glassy Ge24Se26Te50 | ML-r²SCAN+rVV10 (remark: a learned potential made the glass) | Young's modulus 17.7 GPa
GaAlN2 (space group I-42d), Zn on Ga's site | ML-DD-RSH-CAM (remark: further charges may be stable) | transition level above valence band (0/-1) 1.20 eV
Sr(HF2)2 (space group Fddd, No. 70) | ML-DFT-r2SCAN | electronic permittivity 2.00
Cs2KZrOF5 (space group I4mm, No. 107) | ML-DFT-r2SCAN | hole mass 5.0 m_e
glassy Si0.59Sc0.23Ti0.18O1.394N0.327 | ML-DFT-HSE06 (remark: a learned potential made the glass) | predicted gap with tail states 3.57 eV
crystalline HfAlN2 on amorphous ZrO2 with 4.5 O/nm² between them | ML-DFT-r2SCAN (remark: a learned potential made the glass) | unrelaxed work of separation 5.40 J/m²
Zr contact to AlP(110) | ML-DFT-r2SCAN | interface energy -0.94 J/m²
cubic KBr(110)/cubic SrTiO3(100) | ML-r²SCAN+rVV10 with HSE06 band edges | valence offset (film less substrate) 0.41 eV
glassy P13Si6Te39S42 | ML-r²SCAN with HSE06's shift (remark: a learned potential made the glass; this method failed a lab check) | predicted Tauc gap 0.88 eV
VRuAs (space group Pnma, No. 62), (110) surface | ML-RPBE | adsorption energy of CO by RPBE -1.79 eV
glassy 29.3Al2O3-32.7SrO-31.3MgO-6.8Y2O3 (mol%) | ML-r²SCAN+rVV10 (remark: a learned potential made the glass) | formation energy -3.24 eV/atom
CdGeTe3 (space group R3m, No. 160) | ML-r²SCAN+rVV10 | shear modulus 11.4 GPa